For the model, V0.07Hf0.5N0.93O1.5 gets an ML-estimated direct bandgap of 4.24 eV.
For the model, Cd0.64Cu0.36O gets an ML-estimated direct bandgap of 1.81 eV.